Predictions of a model fitted to DFT (not calculations):

ML-r²SCAN and r²SCAN+rVV10 predicts that CsScTe₂ (space group R-3m, #166) has an electronic permittivity of 6.97.
ML-r2SCAN gives the (051) surface of FePt₂ (space group Immm, #71) a surface energy of 1.89 J/m2.
ML-HSE06 predicts that K2Cu4Ni3F23 (space group P-1) has an estimated band gap of 0.51 eV.
ML-r²SCAN+rVV10 predicts that the (11-20) surface of WMo₃Se₄S₄ (space group P3m1, #156) has a surface energy of 2.00 J/m2.
ML-r2SCAN predicts that the (111) surface of Ca2Ge (space group Fm-3m) has an ionization potential of 2.79 eV.
ML-r²SCAN+D3 predicts that melt-quenched amorphous germanium-antimony-sulfur (23 at.% Ge, 14 at.% Sb and 63 at.% S) (remark: a learned potential made the glass) has an estimated gap without tail states of 2.24 eV.
an ML model of a dielectric-dependent hybrid + spin-orbit coupling predicts that β-AlIn0.5Ga0.5O3/β-Al1.25In0.25Ga0.5O3 on β-Al0.5Ga1.5O3(010) (remark: this method failed a lab check) has an electron barrier from the first layer into the second of 0.78 eV.
ML-r2SCAN gives the (110) surface of CeHf₂Co₂ (space group Fddd, #70) a work function of 3.42 eV.